Calculated results with some random noise added

Calculations on a carbon-for-oxygen substitution next to a titanium-for-hafnium substitution in monoclinic hafnia with approximate DFT-HSE06 yield a pairing energy (C$_\text{O}$′′ + Ti$_\text{Hf}^{×}$ → (C$_\text{O}$–Ti$_\text{Hf}$)′′, > 0 is attractive) of 1.28 eV.